ML-r²SCAN+rVV10 gives Ba(110) on a NaCl(110) (rock salt type) substrate (remark: this method failed a lab check) a work of separation of 0.4 J/m².

ML-r²SCAN+U and HSE06 predicts that Sr2RaSeO6 [P21/c] has a static permittivity of 16.

ML-r²SCAN predicts that KPO3 [P2_1/c, monoclinic] has a static permittivity of 5.5.

ML-r²SCAN+rVV10 predicts that the Ba2NiGa(100) surface [Amm2, orthorhombic] has a surface energy of 0.4 J/m2.

ML-r²SCAN+rVV10 predicts that C2/m NbSb2(20-1) on Pnma Sb2S3(100) (remark: this method failed a lab check) has a work of separation of 0.4 J/m².

ML-r²SCAN predicts that the LaIrZn2(101) surface [Cmcm, orthorhombic] has a work function of 3.5 eV.

ML-r²SCAN on a learned potential's paths gives Y migration by the vacancy mechanism in Y2(CN2)3 [R-3c] (charge: 3, path: the easiest) a migration barrier of 1.9 eV.

ML-r²SCAN predicts that Sc2Mn11Nb8C3 [Fddd] has a plasma frequency of 1.4 eV.

ML-r²SCAN predicts that amorphous Al52Si29La9U10 oxynitride with 11% N (remark: a learned potential made the glass) has a formation energy of -2.9 eV/atom.

ML-r²SCAN with HSE06 band edges predicts that Fe3Si on AlGaN2(000-1) (remark: this method failed a lab check) has an electron barrier of 1.5 eV.

ML-HSE06 + spin-orbit coupling gives MgS/GaP0.25Sb0.75 on GaAs(001) (remark: this method failed a lab check) a hole barrier from the first layer into the second of -2.5 eV.

ML-HSE06 gives an oxygen vacancy in CH10GaFN2O6P2 [Cmcm, orthorhombic] (remark: further charges may be stable) a transition level above valence band (+1/0) of 2.7 eV.